{"formula": "(101)-oriented Rh₄CrMg₃ surface", "sg": "P4/mmm, no. 123", "xc": "ML-DFT (r2SCAN)", "surface energy σ [J/m2]": 2.0}